Q: What does ML-DFT (r2SCAN) give for AlLiSi₂ in Imm2?
A: The Debye temperature from the first moment of the phonon density of states is 533 K.

Task: estimate the ML-DFT (r2SCAN) result for Zr₆BSb₂ in P6̄2m.
Answer: T_vis of a 10 nm film 26.7 %

Task: estimate the ML-hybrid DFT (HSE06) result for Li21Ac2Br3N7Cl3 in C2/c.
Answer: predicted direct band gap with SOC 2.95 eV

Q: What does ML-r2SCAN+rVV10 give for P₄Se₁₀ in P1̄?
A: The cohesive energy (E_coh) is 3.01 eV/atom.